# Machine-learning estimates for known or invented materials

[ML-BEEF-vdW, on RPBE's structures] monoclinic Pd3Nb2Sc2(10-1) (C2/m): adsorption energy of CO by BEEF-vdW = -2.49 eV